Estimated by a model fitted to DFT

When tetragonal Nb5Se4(100) deposited on CsCl-type LiTl(100) is calculated with ML-predicted r²SCAN+rVV10, the separation work is 0.71 J/m^2. We ran ML-predicted r²SCAN+rVV10 on trirutile ZnSb2O6(100) deposited on tetragonal TeO2(101) and found that its separation work is 0.91 J/m^2. When P63/mmc MnTe(10-12) on P4/mmm K2PdCl4(111) is calculated with ML-predicted r²SCAN+rVV10, the separation work is 0.49 J/m^2. We ran ML-predicted r²SCAN+rVV10 on Pm-3n V3Sn(110) on Immm K2PtS2(001) (remark: this method failed a lab check: work of separation) and found that its separation work is 1.23 J/m^2. We ran ML-predicted r²SCAN+rVV10 on cubic V3Ge(100) deposited on trirutile Bi2MgO6(100) (remark: this method failed a lab check: work of separation) and found that its separation work is 5.89 J/m^2. We ran ML-predicted r²SCAN+rVV10 on α-MoB(001) deposited on SiO2(110) (I-42d) (remark: this method failed a lab check: work of separation) and found that its separation work is 1.68 J/m^2. We ran ML-predicted r²SCAN+rVV10 on orthorhombic VB(010) deposited on hexagonal BaNiO3(11-20) (remark: this method failed a lab check: work of separation) and found that its separation work is 3.35 J/m^2. We ran ML-predicted r²SCAN+rVV10 on TiSi2(001) (Fddd) deposited on trigonal La2O2Se(0001) (remark: this method failed a lab check: work of separation) and found that its separation work is 1.43 J/m^2. When antiperovskite Ti3AlN(110) deposited on tetragonal Na2HgO2(110) is calculated with ML-predicted r²SCAN+rVV10 (remark: this method failed a lab check: work of separation), the separation work is 4.31 J/m^2. We ran ML-predicted r²SCAN+rVV10 on fcc Rh(110) deposited on cubic Cs2TeCl6(110) (remark: this method failed a lab check: work of separation) and found that its separation work is 0.61 J/m^2. When P-6m2 TaN(11-20) on Fm-3m DyH2(110) is calculated with ML-predicted r²SCAN+rVV10, the separation work is 2.8 J/m^2. We ran ML-predicted r²SCAN+rVV10 on hexagonal Mg(10-11) deposited on orthorhombic NiSi(111) and found that its separation work is 2.95 J/m^2. We ran ML-predicted r²SCAN+rVV10 on hexagonal Ru(10-10) deposited on bcc Nb(110) and found that its separation work is 5.9 J/m^2. We ran ML-predicted r²SCAN+rVV10 on rhombohedral MgPdF6(01-12) deposited on rhombohedral LaAlO3(0001) and found that its separation work is 0.99 J/m^2. When tetragonal FeNi(001) deposited on hexagonal Pt2Ge(11-21) is calculated with ML-predicted r²SCAN+rVV10, the separation work is 3.9 J/m^2. We ran ML-predicted r²SCAN+rVV10 on β-Ta2N(0001) deposited on trigonal MgCl2(0001) (remark: this method failed a lab check: work of separation) and found that its separation work is 0.16 J/m^2.